crystal; method; remark; hole barrier from the first layer into the second [eV]
K0.5Na0.5Nb0.5Sb0.5O3/Sr0.5Pb0.5TiO3 on PbHfO3(001); an ML model of a dielectric-dependent hybrid+SOC; this method failed a lab check; -1.0
lanthanum gallate/K0.5Ag0.5SbO3 heterojunction, coherently strained to (001)-oriented PrAlO3; an ML model of a dielectric-dependent hybrid+SOC; this method failed a lab check; -0.7
Ba0.5Ca0.5Zr0.75Sn0.25O3/KTa0.5Sb0.5O3 heterojunction, coherently strained to (001)-oriented KTa0.5Nb0.5O3; an ML model of a dielectric-dependent hybrid+SOC; this method failed a lab check; 0.1
strontium hafnate/K0.5Na0.5Ta0.5Sb0.5O3 heterojunction, coherently strained to (001)-oriented SrHf0.75Ti0.25O3; an ML model of a dielectric-dependent hybrid+SOC; this method failed a lab check; 0.0